Learned estimates of DFT results for known or invented materials (not simulated directly).

When F20MoPd4Sb2 [P21/c] is calculated with ML-r²SCAN+U, the predicted band-gap energy is 1.07 eV.

When ScRuCrIn2 [I-4m2] is calculated with ML-r²SCAN, the predicted band-gap energy is 0.00 eV.

We ran ML-r²SCAN on GeRu5Zr4 [P4/mmm] and found that its predicted band-gap energy is 0.00 eV.

We ran ML-r²SCAN on K2MnO6Pd [P-6] and found that its predicted band-gap energy is 0.48 eV.

When CaCl2·4H2O [P-1] is calculated with ML-r²SCAN+rVV10, the predicted band-gap energy is 5.81 eV.

We ran ML-r²SCAN on Ca19Ni7P18V [Cmmm] and found that its predicted band-gap energy is 0.00 eV.

When AgGaIn [F-43m] is calculated with ML-r²SCAN, the predicted band-gap energy is 0.00 eV.

When Ni3Rh4Sb [R-3m] is calculated with ML-r²SCAN, the predicted band-gap energy is 0.00 eV.

When C8H4Cu3N7 [C2/c] is calculated with ML-r²SCAN+rVV10, the predicted band-gap energy is 1.72 eV.

We ran ML-r²SCAN on MgNiSi2 [P4/mmm] and found that its predicted band-gap energy is 0.00 eV.

We ran ML-r²SCAN+rVV10 on As5RuSi2Sn [P-1] and found that its predicted band-gap energy is 0.00 eV.

We ran ML-r²SCAN on SeYZr3 [Cmcm] and found that its predicted band-gap energy is 0.00 eV.

When C22H13F [P21] is calculated with ML-r²SCAN+rVV10, the predicted band-gap energy is 2.25 eV.

When CaLaCrWO6 [Pc] is calculated with ML-r²SCAN+U, the predicted band-gap energy is 1.25 eV.

When BiIr8MgNi7Pr7 [P-62m] is calculated with ML-r²SCAN (remark: 4f levels left out), the predicted band-gap energy is 0.00 eV.

We ran ML-r²SCAN on InLa2Mg [Pmmm] and found that its predicted band-gap energy is 0.00 eV.

When Al3CaMn2Ni6 [Cm] is calculated with ML-r²SCAN, the predicted band-gap energy is 0.00 eV.

When InSb3Zn3 [P-4m2] is calculated with ML-r²SCAN+rVV10, the predicted band-gap energy is 0.00 eV.

We ran ML-r²SCAN on Ca3HoPd4 [Im-3m] (remark: 4f levels left out) and found that its predicted band-gap energy is 0.00 eV.

When Bi3KNi2Zr2 [P-3m1] is calculated with ML-r²SCAN, the predicted band-gap energy is 0.00 eV.

We ran ML-r²SCAN+rVV10 on As7Bi8S24Zr [P1] and found that its predicted band-gap energy is 0.10 eV.

We ran ML-r²SCAN on CaGeRu2Si [I4mm] and found that its predicted band-gap energy is 0.00 eV.

When Ca2Sn3Te16Pb11 [P-1] is calculated with ML-r²SCAN+rVV10, the predicted band-gap energy is 0.60 eV.

We ran ML-r²SCAN on FrH4Sb [Cmcm] and found that its predicted band-gap energy is 2.23 eV.